Machine-learning estimates for materials that may not exist (not simulated directly).

We ran ML-r²SCAN+rVV10 on Cmcm YSi(010) on Fm-3m Li2O(111) (remark: this method failed a lab check) and found that its separation work is 0.6 J m⁻².